Estimates, from a fitted model

For each compound: ML-estimated band gap [eV]; ML-estimated Debye temperature [kelvin]; ML-estimated formation enthalpy [eV/atom]; ML-estimated bulk modulus [GPa]; ML-estimated zero-frequency dielectric constant
Sb₂Se₂.₇S₀.₃: 1.2 180 -0.26 29.6 87
YTaTl₄S₆: 1.6 160 -1.0 31.8 37.7
Li₀.₉₄Ag₀.₀₆InSe₂: 2.4 220 -0.9 35.5 9.0
LiBi0.3Sb0.7O2: 2.8 280 -1.7 43.7 15.1
Cu0.8Ag0.2Cd2InS4: 1.6 230 -0.66 60 9.7
RbGeTaS₅: 1.8 220 -1.0 27.1 23.0
AsCsO6: 4.3 200 -0.9 19.9 5.6
KMgSnS₃: 2.6 240 -1.2 28.7 10.9
Tb4Te3S4: 1.4 220 -1.9 55 16.3
CCl₃.₂Br₀.₈: 4.8 150 -0.27 7.3 3.38
Na₄Ir₂Ti₃O₁₂: 1.1 390 -2.3 107 18.5
CaTaSbO2: 0.67 300 -2.3 99 38.5
MoH₂Br₂O₃ (No. 31): 2.3 200 -1.2 16.6 6.6
Er₂Cs₂Sb₂Se₉: 1.5 160 -1.1 23.0 15.5
La2(TeO4)3: 3.6 360 -2.0 102 14.3
PrV₂SbO₈: 1.9 400 -2.6 96 13.8